To the reader: each result here is what a machine-learned model estimates the named functional would give, not a calculation or measurement. Some random noise has been added.

The attachment energy (one extra neutral interstitial joining a neutral cluster, positive if bound) for an interstitial Cl atom attached to a single AlV defect in silicon, according to ML-estimated HSE06, is 3.6 eV.
Checked the ML-estimated HSE06 defect-defect binding energy for the Co interstitial paired with the Bi-on-Si substitution at nearest-neighbour distance in SiGe, ordered as zinc blende (the real alloy is random) (remark: all defects neutral) and got 0.35 eV.
The ML-estimated HSE06 functional places the neutral-pair binding energy (positive when the pair is more stable than its separate neutral parts) for H occupying one As site directly beside Br on the As sublattice in BAs (F-43m) at 1.6 eV.
We report the ML-estimated r2SCAN+rVV10 relaxed film-substrate work of separation for RuAl(110) bonded to Hf-ended SrHfO3(101) (orthorhombic perovskite structure) with a sheet density of 5.3e14 Si atoms per cm² in between (remark: this method failed a lab check: a work of adhesion's change between two substrates) as about 1.9 J/m2.
In the case of one Se atom in place of a host O atom next to the Fe interstitial in MgO, the pair binding strength (energy by which the neutral pair lies below its separate neutral constituents) from ML-estimated HSE06 is 1.15 eV.
Note on Os(0001)/B-type pentoxide-type Nb2O5(110) with a sheet density of 1.1e15 F atoms per cm² between film and substrate (remark: this method failed a lab check: a work of adhesion's change between two substrates): relaxed work of separation with ML-estimated r2SCAN+rVV10 is 1.3 J/m2.
